formula  functional  remark  ΦBn [eV]
ZrTe2(0001)/Mg4Nb2O9(0001) interface  ML-r2SCAN+rVV10 with HSE06 band edges  this method failed a lab check  3.9
Re(0001)/Ag2BaSnSe4(001) interface  ML-r2SCAN+rVV10 with HSE06 band edges  this method failed a lab check  0.8
Pb(110)/Y3Al5O12(110) interface  ML-r2SCAN+rVV10 with HSE06 band edges  this method failed a lab check  2.3
Zr2InN(0001)/LaInO3(110) interface  ML-r2SCAN+rVV10 with HSE06 band edges  this method failed a lab check  1.0
Fm-3m Au(111) on I4/mmm BaO2(110), fit 3  ML-r2SCAN+rVV10 with HSE06 band edges  this method failed a lab check  2.4
P63/mmc TiSe(10-10) on 4H SiC(10-10)  ML-r2SCAN+rVV10 with HSE06 band edges  this method failed a lab check  1.6
W2C(010)/BaAl2O4(0001) interface  ML-r2SCAN+rVV10 with HSE06 band edges  this method failed a lab check  1.3
MnPt(110)/Ba3As2O8(0001) interface  ML-r2SCAN+rVV10 with HSE06 band edges  this method failed a lab check  1.6
cubic NbN(100)/LaOF(001) interface  ML-r2SCAN+rVV10 with HSE06 band edges  this method failed a lab check  2.4
Pd(100)/ZnAl2Se4(100) interface  ML-r2SCAN+rVV10 with HSE06 band edges  this method failed a lab check  2.0
P4/mmm CuAu(001) on Fd-3m Ge(100)  ML-r2SCAN+rVV10 with HSE06 band edges  this method failed a lab check  0.7
Mn5Ge3(0001)/SnF4(001) interface  ML-r2SCAN+rVV10 with HSE06 band edges  this method failed a lab check  0.1
BaNbO3(111)/Al6O(01-12) (R-3m) interface  ML-r2SCAN+rVV10 with HSE06 band edges  this method failed a lab check  0.6
CrB(111)/Sc2Si2O7(110) interface  ML-r2SCAN+rVV10 with HSE06 band edges  this method failed a lab check  1.9
NiTe2(0001)/Sc2O2S(0001) interface  ML-r2SCAN+rVV10 with HSE06 band edges  this method failed a lab check  1.9
Fm-3m ThN(110) on P-3m1 La2O3(0001)  ML-r2SCAN+rVV10 with HSE06 band edges  this method failed a lab check  1.0
HoRh(111)/AlN(10-10) interface  ML-r2SCAN+rVV10 with HSE06 band edges  this method failed a lab check; 4f levels left out  2.8
P63/mmc Ti(0001) on F-43m GaP(110)  ML-r2SCAN+rVV10 with HSE06 band edges  this method failed a lab check  1.1
AlB2-type YSi2(10-10)/Cu3NbSe4(110) interface  ML-r2SCAN+rVV10 with HSE06 band edges  this method failed a lab check  1.1
PdCoO2(01-12)/RbCl(100) interface  ML-r2SCAN+rVV10 with HSE06 band edges  this method failed a lab check  3.0
Fd-3m Pd13Te3(100) on Fm-3m LiCl(100), fit 2  ML-r2SCAN+rVV10 with HSE06 band edges  this method failed a lab check  3.9
P63/mmc Hf(10-10) on F-43m CdS(110)  ML-r2SCAN+rVV10 with HSE06 band edges  this method failed a lab check  -0.1
Pnma Co2Si(101) on Ibam Ba2ZnAs2(010)  ML-r2SCAN+rVV10 with HSE06 band edges  this method failed a lab check  0.2
fcc Co(110)/ZnO(0001)A interface  ML-r2SCAN+rVV10 with HSE06 band edges  this method failed a lab check  0.5
Pm-3m ScRh3(100) on P63/mmc MoS2(0001)  ML-r2SCAN+rVV10 with HSE06 band edges  this method failed a lab check  0.6
Zr(0001)/NdB3O6(10-1) interface  ML-r2SCAN+rVV10 with HSE06 band edges  this method failed a lab check; 4f levels left out  2.7
Ti5Se4(110)/CaZrO3(010) interface  ML-r2SCAN+rVV10 with HSE06 band edges  this method failed a lab check  1.3
Hf(10-10)/AlF3(11-20) interface  ML-r2SCAN+rVV10 with HSE06 band edges  this method failed a lab check  2.7
R-3m Sb(0001) on Pmc21 AlInN2(010) [wurtzite (10-10)]  ML-r2SCAN+rVV10 with HSE06 band edges  this method failed a lab check  0.7
Mn2Au(001)/MgBr2(0001) interface  ML-r2SCAN+rVV10 with HSE06 band edges  this method failed a lab check  1.2
Fd-3m NdPt2(100) on P-1 HfZrO4(001) [baddeleyite (001)]  ML-r2SCAN+rVV10 with HSE06 band edges  this method failed a lab check; 4f levels left out  1.3
NbRh3(100)/hexagonal CdS(10-10) interface  ML-r2SCAN+rVV10 with HSE06 band edges  this method failed a lab check  0.3